# Neural-network predictions (not first-principles results)

- rhombohedral DyV<sub>6</sub>W<sub>6</sub>Cl<sub>28</sub> [R-3m, rhombohedral]: ML-r2SCAN+rVV10 (remark: 4f moments left out) largest atomic moment 2.4 μB
- hexagonal LaMnMg<sub>4</sub> [P-62m, hexagonal]: ML-r2SCAN reflectance (633 nm) 65 %
- orthorhombic ZrHf<sub>2</sub>B<sub>4</sub> [Immm, orthorhombic]: ML-r2SCAN interband ε2 (0.75 eV) 21
- CsPdBr6 [R-3m]: ML-r2SCAN reflectance (dip in reflectance) 19 %
- tetragonal Ni<sub>9</sub>GaGe<sub>2</sub> [P4/mmm, tetragonal]: ML-r2SCAN reflectance (650 nm) 71 %
- tetragonal YPbTaO<sub>6</sub> [P4<sub>2</sub>nm, tetragonal]: ML-r2SCAN shifted to the HSE06 gap birefringence at long wavelengths 0.11
- rhombohedral IrTe<sub>6</sub>Y<sub>3</sub> [R-3c, rhombohedral]: ML-r2SCAN+rVV10 hole density of states mass 1.2 m_e
- hexagonal BaO [P6<sub>3</sub>/mmc, hexagonal], Ba-site K, growth conditions most conducive to defect formation: ML-r2SCAN with HSE06 band edges (remark: further charges may be stable) formation energy with Fermi level at valence band top (charge 0) 0.8 eV
- cubic MnCuRuZn [F-43m, cubic]: ML-r2SCAN states at Fermi level 0.42 per eV per atom
- monoclinic KTe<sub>3</sub>ON<sub>4</sub>H [C2/c, monoclinic]: ML-r2SCAN density 4.0 g/cm³
- Zr6MnAs2 [P-62m]: ML-r2SCAN Young's modulus 161 GPa
- triclinic Bi<sub>2</sub>Sn<sub>2</sub>O<sub>5</sub> [P-1, triclinic]: ML-r2SCAN+rVV10 cohesive energy 4.4 eV/atom